Machine-learning estimates, not calculations

When orthorhombic BaZnF4 (010) covered by hexagonal MnSb (10-10) is calculated with ML-estimated r2SCAN+rVV10 (remark: this method failed a lab check: work of separation), the work of separation is 0.4 J/m².
When rhombohedral LaAlO3 (11-20) covered by D022 NbGa3 (112) is calculated with ML-estimated r2SCAN+rVV10 (remark: this method failed a lab check: work of separation), the work of separation is 1.21 J/m².
When CuPd (110) in contact with ZrSiO4 (101) is calculated with ML-estimated r2SCAN+rVV10 (remark: this method failed a lab check: a work of adhesion's change between two substrates), the work of separation is 1.3 J/m².
When ε-GaSe (0001) covered by fluorite-type PtIn2 (110) is calculated with ML-estimated r2SCAN+rVV10 (remark: this method failed a lab check: work of separation), the work of separation is 0.39 J/m².
We ran ML-estimated r2SCAN+rVV10 on rhombohedral TlBiS2 (01-12) covered by hexagonal Ti (10-11) (remark: this method failed a lab check: work of separation) and found that its work of separation is 2.93 J/m².
When cubic CoSi2 (110) covered by tetragonal Mo3B2 (110) is calculated with ML-estimated r2SCAN+rVV10, the work of separation is 4.98 J/m².
We ran ML-estimated r2SCAN+rVV10 on δ-Ni2Si (100) covered by FeB-type ZrGe (010) and found that its work of separation is 3.65 J/m².
We ran ML-estimated r2SCAN+rVV10 on tetragonal BiOF (001) covered by body-centered tetragonal In (001) (remark: this method failed a lab check: work of separation) and found that its work of separation is 0.35 J/m².
When Fm-3m Rh(111) on P4/mbm V3B2(110) is calculated with ML-estimated r2SCAN+rVV10, the work of separation is 6.11 J/m².
We ran ML-estimated r2SCAN+rVV10 on trigonal GaPO4 (0001) covered by hexagonal Zr (0001) (remark: this method failed a lab check: work of separation) and found that its work of separation is 3.12 J/m².
When cubic LuS (100) covered by cubic AuZn (111) is calculated with ML-estimated r2SCAN+rVV10, the work of separation is 1.84 J/m².
We ran ML-estimated r2SCAN+rVV10 on B2 PrMg (110) covered by Cu3Au-type PaIr3 (100) and found that its work of separation is 4.11 J/m².
We ran ML-estimated r2SCAN+rVV10 on Sr (111) in contact with YB6 (111) (remark: this method has passed no lab check, and failed one on pairs that react) and found that its work of separation is 1.32 J/m².
We ran ML-estimated r2SCAN+rVV10 on orthorhombic YFeO3 (001) covered by CsCl-type PrHg (110) (remark: this method failed a lab check: work of separation) and found that its work of separation is 2.28 J/m².
We ran ML-estimated r2SCAN+rVV10 on cubic KZnF3 (100) covered by CsCl-type PrCd (100) (remark: this method failed a lab check: work of separation) and found that its work of separation is 2.46 J/m².
We ran ML-estimated r2SCAN+rVV10 on MoSi2-type TaNi2 (001) covered by α-Pt2Si (101) and found that its work of separation is 3.69 J/m².
When I41/amd Mo2N(001) on Fm-3m Rh(111) is calculated with ML-estimated r2SCAN+rVV10, the work of separation is 4.19 J/m².
When Fm-3m LaMg3(100) on Im-3m W(111) is calculated with ML-estimated r2SCAN+rVV10, the work of separation is 3.17 J/m².
We ran ML-estimated r2SCAN+rVV10 on orthorhombic CoB (001) covered by hexagonal Ta3AlC2 (0001) and found that its work of separation is 6.77 J/m².
When monoclinic MgWO4 (010) covered by hexagonal AlN (10-10) is calculated with ML-estimated r2SCAN+rVV10, the work of separation is 1.95 J/m².
When Fm-3m Pt(100) on P21/c CaTiSiO5(100) is calculated with ML-estimated r2SCAN+rVV10 (remark: this method failed a lab check: work of separation), the work of separation is 1.04 J/m².
When cubic ScF3 (100) covered by tetragonal Ta2B (001) is calculated with ML-estimated r2SCAN+rVV10 (remark: this method failed a lab check: work of separation), the work of separation is 1.03 J/m².
When hexagonal Ho (0001) covered by orthorhombic Ru5Si3 (110) is calculated with ML-estimated r2SCAN+rVV10, the work of separation is 4.18 J/m².
We ran ML-estimated r2SCAN+rVV10 on tetragonal Mo3B2 (201) covered by cubic YMg (110) and found that its work of separation is 3.25 J/m².